Machine-learning estimates, not calculations

According to ML-predicted r2SCAN+rVV10, Mo5Ge3(110) on a Ti3Ge(110) substrate has a work of separation of 3.9 J/m². According to ML-predicted r2SCAN+rVV10, NbSe2(0001) on a NaBr(110) substrate (remark: this method failed a lab check: work of separation) has a work of separation of 0.2 J/m².